Learned estimates of DFT results (not simulated directly).

Formula	Symmetry	Method	Band gap pressure coefficient [meV/GPa]
CaGdV2I6	Pm	ML-r2SCAN+U	-3